Estimates, from a fitted model

compound | ML-estimated static relative permittivity
Ga0.8835Ho0.0465O 9.6
MnPr2PdO6 18.9
In1 La7 O12 19.8
Co0.19Sn0.81O2 13.3
O9 Sr3 Ta2 Zn1 32.2
Ir1 O4 Pb1 30.3
SrGeWO6 17.2
Dy1 Te4 V1 16.6
O14 Rb2 Si5 Sr3 7.6
Gd1 Mg2 S6 Ta1 21.2
Ca2 Nd2 O2 S3 16.8
B2 H2 Na4 P2 S11 7.1
Ba1.88Ca0.12Ce0.018GdTaO6.036 38.3
Be0.3Mg0.7O 9.5
H1 O2 Ta1 (space group Pm-3m, #221) 13.2
CaW0.96Mo0.04O4 10.6
Co1 F4 Pt1 5.7
B2 Mn1 O12 Si4 5.7
B3 Bi1 O10 Sr4 14.5
NaAg0.8K0.2MoO4 8.0
LiMg0.96Zn0.04PO4 7.3
KVZnO4 7.7
Sr2ErNbO6 28.1
H2 Hg2 Mo2 O9 12.0